Please note that all values here are machine-learned estimates of the indicated method's results, not actual calculations or measurements. Some random noise has been added.

The ML-predicted HSE result for the binding energy (positive if they attract) (between neutral defects) of the hydrogen interstitial next to a strontium atom occupying a germanium lattice site in zinc-blende Si0.5Ge0.5 (ordered alloy structure) is about 2.5 eV.
In the case of titanium disilicide (001) (C54 structure) coated with sodium(110), with carbon at 12.3 atoms per nm² at the boundary (remark: not checked against measurements), the relaxed separation energy per unit area from ML-predicted r²SCAN is about 1.0 J m-2.
For the segregation energy per dopant atom of the TiOs/silicon(111) heterointerface hosting phosphorus on a host lattice site (remark: an idealized interface), ML-predicted r²SCAN yields -0.5 eV.
The ML-predicted HSE pairing energy (energy released on pairing) for neutral defects for a Li–Be defect pair (Li_i–Be_Si) in beta-silicon nitride is 5.2 eV.
Property: segregation energy (best interface site versus semiconductor bulk, negative values favour pile-up); system: interstitial niobium at the interface of SixGe1−xO2 (x = 0.9) on silicon(100) (remark: an idealized interface; a learned potential made the glass); ML-predicted r²SCAN value: -0.8 eV.
